Neural-network predictions for real and hypothetical materials.

Ba$_{2}$Ca$_{2}$VTeO$_{8}$ [I$\bar{4}$2d, tetragonal] by ML-r2SCAN → estimated energy gap 0.82 eV
Sc$_{6}$Cu$_{2}$Ag [Immm, orthorhombic] by ML-r2SCAN → estimated energy gap 0.00 eV
CrFe6Ga5 [Cmmm] by ML-r2SCAN → estimated energy gap 0.00 eV
LaRhAl$_{4}$ [Pmma, orthorhombic] by ML-r2SCAN → estimated energy gap 0.00 eV
Ga8N [Pmmn] by ML-r2SCAN → estimated energy gap 0.00 eV
Ni3ZnMo8 [Immm] by ML-r2SCAN → estimated energy gap 0.00 eV
LaPd$_{6}$Zn$_{5}$ [Cmmm, orthorhombic] by ML-r2SCAN → estimated energy gap 0.00 eV
Sc$_{22}$V$_{3}$Sb$_{3}$O$_{48}$ [P1, triclinic] by ML-PBEsol → estimated energy gap 2.11 eV
TaCo$_{4}$Al$_{3}$ [P4/mmm, tetragonal] by ML-r2SCAN+rVV10 → estimated energy gap 0.00 eV
CdCo$_{2}$HgO$_{5}$ [P4/nmm, tetragonal] by ML-r2SCAN+U → estimated energy gap 0.98 eV
Ba$_{21}$Sb$_{6}$Mo$_{2}$Ru$_{3}$O$_{11}$ [I4/mmm, tetragonal] by ML-r2SCAN+rVV10 → estimated energy gap 0.00 eV
Ti3V3Ga2 [R32] by ML-r2SCAN → estimated energy gap 0.00 eV
Al$_{13}$Ga$_{2}$Ag$_{15}$Mo$_{3}$ [R3, rhombohedral] by ML-r2SCAN → estimated energy gap 0.00 eV
Mo$_{6}$Co$_{5}$Si$_{7}$ [C2/m, monoclinic] by ML-r2SCAN → estimated energy gap 0.00 eV
NbVO$_{4}$F$_{2}$ [P3, trigonal] by ML-r2SCAN+rVV10 → estimated energy gap 2.52 eV
Ca$_{2}$ZnSb$_{2}$ [Pmma, orthorhombic] by ML-r2SCAN → estimated energy gap 0.13 eV
Cs$_{6}$ScS$_{4}$ [P6$_{3}$mc, hexagonal] by ML-r2SCAN+rVV10 → estimated energy gap 0.00 eV
LaWSe$_{2}$ [P2$_{1}$/c, monoclinic] by ML-TASK → estimated energy gap 0.05 eV
MgNi$_{9}$O$_{10}$ [P$\bar{1}$, triclinic] by ML-r2SCAN+U → estimated energy gap 3.42 eV
La5Pd2Bi3Ge2 [P-3m1] by ML-r2SCAN+D4 → estimated energy gap 0.00 eV
Cd$_{2}$SnTe$_{2}$Pb$_{3}$O$_{16}$ [P$\bar{3}$, trigonal] by ML-r2SCAN → estimated energy gap 0.98 eV
C$_{6}$H$_{4}$Cl$_{3}$CsN$_{2}$O$_{3}$ [P2$_{1}$/m, monoclinic] by ML-r2SCAN+rVV10 → estimated energy gap 3.57 eV
Pm$_{6}$Ag$_{3}$Hg$_{11}$Pb [I$\bar{4}$2m, tetragonal] by ML-r2SCAN+rVV10 (remark: 4f levels left out) → estimated energy gap 0.00 eV
Ba3MgGe2O8 [P-3m1] by ML-r2SCAN → estimated energy gap 4.92 eV